compound	symmetry	theory	predicted E<sub>gap</sub> [eV]
Bi<sub>8</sub>Ge<sub>5</sub>O<sub>20</sub>(CO<sub>4</sub>)	I-4, #82	ML-HSE	4.58